These calculated values have been blurred a little, so none is exact

## beta-Ga2O3 [C2/m], Ca at a site normally held by Ga next to a single Fe atom replacing Ga
approximate HSE06 results
pair binding energy (Ca_Ga(0) + Fe_Ga(0) → Ca_Ga–Fe_Ga(0)): 0.15 eV